Properties predicted by machine learning for materials that may not exist (not simulated directly).

Formula & Space group & Functional & G-modulus [GPa] \\
\hline
CaP₄V₃ & #69 & ML-r²SCAN & 69 \\
Ti23In4Ge12BN12 & P-3m1 & ML-r²SCAN & 84 \\